Predictions of a model fitted to DFT:

We ran ML-DFT-r2SCAN on KSb(NO<sub>3</sub>)F<sub>3</sub> (C2/c) and found that its enthalpy of formation is -1.67 eV per atom.
When MgNiGe3O8 (R-3m) is calculated with ML-DFT-r2SCAN, the enthalpy of formation is -1.92 eV per atom.
We ran ML-DFT-r2SCAN on the (231) surface plane of Os<sub>9</sub>Co<sub>4</sub> (I4/m) and found that its work function Φ is 5.01 eV.
We ran ML-DFT-HSE06 on Ba<sub>3</sub>AuGe<sub>3</sub>Se (Pnma) and found that its predicted electronic band gap is 0.00 eV.
We ran ML-DFT-r2SCAN on amorphous SiO<sub>2</sub>/HfO<sub>2</sub> with a mixed-oxide dipole layer (75% V, 25% B) (remark: a learned potential made the glass; this method failed a lab check; the HfO2 is largely crystalline) and found that its threshold voltage shift ΔV<sub>th</sub> is -0.206 V.
We ran ML-DFT-r2SCAN on inverse Heusler Fe<sub>2</sub>CoGa and found that its ħω_p is 6.39 eV.
When orthorhombic TiSi (001) on top of tetragonal BaHI (001) is calculated with ML-r2SCAN+rVV10 (remark: this method failed a lab check), the W<sub>sep</sub> is 0.43 J/m^2.
We ran ML-DFT-HSE06 on Nd<sub>5</sub>O<sub>4</sub>(TeO<sub>3</sub>)<sub>2</sub>Cl<sub>3</sub> (P-1) (remark: 4f levels left out) and found that its predicted electronic band gap is 4.99 eV.
We ran ML-DFT-r2SCAN on the (10-14) surface plane of KLuO<sub>2</sub> (R-3m) and found that its ionization potential is 3.86 eV.
When Pb (100)/antimonene monolayer is calculated with ML-r2SCAN+rVV10, the W<sub>ad</sub> (unrelaxed) is 0.38 J/m^2.
We ran ML-DFT-r2SCAN on non-crystalline Ni<sub>63</sub>P<sub>18</sub>Co<sub>19</sub> (remark: a learned potential made the glass) and found that its formation energy is -0.17 eV per atom.
When amorphous SiO2/HfO2 with an oxide layer of 50% Ba and 50% Te is calculated with ML-DFT-r2SCAN (remark: a learned potential made the glass; this method failed a lab check; the HfO2 is largely crystalline), the threshold voltage shift ΔV<sub>th</sub> is -1.040 V.
When La<sub>3</sub>Nd<sub>2</sub>Y<sub>18</sub>Te<sub>29</sub> (Fm-3m) is calculated with ML-r2SCAN+rVV10, the rigidity modulus is 25.7 GPa.
When SrTiIrO<sub>6</sub> (P312) is calculated with ML-DFT-r2SCAN, the B<sub>0</sub> is 105 GPa.
When VFe<sub>14</sub>Ir (Cmmm) is calculated with ML-DFT-r2SCAN, the electron-phonon resistivity at 300 K is 18.8 μΩ-cm.
We ran ML-r2SCAN with HSE06's shift on Ge<sub>25</sub>Si<sub>16</sub>Se<sub>59</sub> glass (remark: a learned potential made the glass; this method failed a lab check) and found that its predicted optical band gap E<sub>g</sub> from the Tauc plot is 1.58 eV.